formula, space group, system, theory, surface formation energy [J/m^2]
PbZnSe2, "P21/c, #14", (010) face, ML-r²SCAN+rVV10, 0.37